Estimated by a model fitted to DFT

cubic RbI(110) on top of kesterite Cu2ZnSnS4(100); ML-predicted r²SCAN+rVV10; interface separation energy: 0.31 J/m^2
Cmc21 Ge2ON2(110) on C2/c Nb2O5(100); ML-predicted r²SCAN+rVV10; interface separation energy: 1.84 J/m^2
hexagonal Ni3N(0001) on top of cubic CeO2(111); ML-predicted r²SCAN+rVV10 (remark: this method failed a lab check: work of separation); interface separation energy: 1.91 J/m^2
P6/mmm ThNi2(10-11) on Cmce BaSiN2(010); ML-predicted r²SCAN+rVV10 (remark: this method failed a lab check: work of separation); interface separation energy: 0.71 J/m^2
cubic Nb3Pt(100) on top of perovskite Ti3AlC(100); ML-predicted r²SCAN+rVV10; interface separation energy: 4.13 J/m^2
fcc Pd(111) on top of cubic TiRu(111); ML-predicted r²SCAN+rVV10; interface separation energy: 4.8 J/m^2
orthorhombic Ni2Ge(101) on top of rhombohedral Sb(0001); ML-predicted r²SCAN+rVV10; interface separation energy: 1.38 J/m^2
PuBr3-type DyCl3(001) on top of hexagonal WS2(0001); ML-predicted r²SCAN+rVV10; interface separation energy: 0.19 J/m^2
half-Heusler ThNiSn(110) on top of β-Ag2MoO4(110); ML-predicted r²SCAN+rVV10; interface separation energy: 2.36 J/m^2
P63/mmc Tm(10-10) on P4/nmm CaHBr(001); ML-predicted r²SCAN+rVV10 (remark: this method failed a lab check: work of separation); interface separation energy: 0.51 J/m^2
Al3Sc(111)–Ti5Si3(10−10) (Mn5Si3 type) interface; ML-predicted r²SCAN+rVV10 (remark: this method has passed no lab check, and failed one on pairs that react); work of interfacial separation per unit area: 2.75 J/m^2
P6/mmm TiB2(0001) on P-3m1 TiS2(0001); ML-predicted r²SCAN+rVV10 (remark: this method failed a lab check: work of separation); interface separation energy: 3.64 J/m^2
tetragonal Zr3GeO8(001) on top of tetragonal BaWO4(001); ML-predicted r²SCAN+rVV10; interface separation energy: 0.88 J/m^2
cubic FeRh(110) on top of orthorhombic Ag2SeO4(011); ML-predicted r²SCAN+rVV10 (remark: this method failed a lab check: work of separation); interface separation energy: 1.82 J/m^2
Ni(001)–GeO2(101) (rutile structure) interface; ML-predicted r²SCAN+rVV10 (remark: this method failed a lab check: a work of adhesion's change between two substrates); work of interfacial separation per unit area: 2.23 J/m^2
rhombohedral RbLuSe2(0001) on top of tetragonal BaMoO4(112); ML-predicted r²SCAN+rVV10; interface separation energy: 0.35 J/m^2
hexagonal La(0001) on top of B2 PrMg(111); ML-predicted r²SCAN+rVV10; interface separation energy: 1.71 J/m^2
P63/mmc Pt2B(0001) on Cmcm Hf3AlN(001); ML-predicted r²SCAN+rVV10; interface separation energy: 4.36 J/m^2
cubic MgAu(111) on top of trigonal MgI2(0001); ML-predicted r²SCAN+rVV10 (remark: this method failed a lab check: work of separation); interface separation energy: 0.3 J/m^2
orthorhombic Ag3Sn(100) on top of hexagonal LiO(0001); ML-predicted r²SCAN+rVV10 (remark: this method failed a lab check: work of separation); interface separation energy: 0.79 J/m^2
Pnma YF3(010) on F-43m ScPdSb(110); ML-predicted r²SCAN+rVV10; interface separation energy: 0.78 J/m^2
Ce(111)–LiAlO2(100) (γ-LiAlO2 type) interface; ML-predicted r²SCAN+rVV10 (remark: this method failed a lab check: a work of adhesion's change between two substrates); work of interfacial separation per unit area: 0.63 J/m^2
α-Pt2Si(100) on top of hexagonal Cr2AlC(0001); ML-predicted r²SCAN+rVV10; interface separation energy: 4.29 J/m^2
rhombohedral HgIn(10-14) on top of orthorhombic Fe3Al2Si4(001); ML-predicted r²SCAN+rVV10; interface separation energy: 2.18 J/m^2
trigonal Ta2C(01-11) on top of cubic Rb2Se(110); ML-predicted r²SCAN+rVV10 (remark: this method failed a lab check: work of separation); interface separation energy: 1.07 J/m^2
I4/mmm Pt2Si(100) on R32 Ni3S2(10-11); ML-predicted r²SCAN+rVV10; interface separation energy: 1.84 J/m^2
tetragonal Ba2Nb5O9(001) on top of tetragonal AlGaAs2(001) [zincblende (100)]; ML-predicted r²SCAN+rVV10 (remark: this method failed a lab check: work of separation); interface separation energy: 1.28 J/m^2
hexagonal NbN(10-10) on top of orthorhombic FeAl6(100); ML-predicted r²SCAN+rVV10; interface separation energy: 2.32 J/m^2
I-4 ZnAl2Te4(100) on I-42m Ag2ZnSnS4(001); ML-predicted r²SCAN+rVV10; interface separation energy: 0.32 J/m^2
Ce(001)–OsO2(101) (rutile type) interface; ML-predicted r²SCAN+rVV10 (remark: this method has passed no lab check, and failed one on pairs that react); work of interfacial separation per unit area: 4.98 J/m^2
hexagonal WB2(10-12) on top of tetragonal TiAlN2(110) [rock salt (100)]; ML-predicted r²SCAN+rVV10; interface separation energy: 2.63 J/m^2
orthorhombic ZrPtGe(100) on top of cubic MgAu(111); ML-predicted r²SCAN+rVV10; interface separation energy: 2.71 J/m^2